Surrogate-model predictions

{"formula": "3C-SiC", "case": "I–vacancy pair moving on the C sublattice, 1- charge state", "xc": "ML-estimated DFT-r2SCAN", "migration barrier [eV]": 4.67}